# Approximate values from a learned model for possibly hypothetical materials

[ML-r2SCAN+rVV10] K2CeTeO6 in Fm-3m: mean electron mass = 19.1 electron masses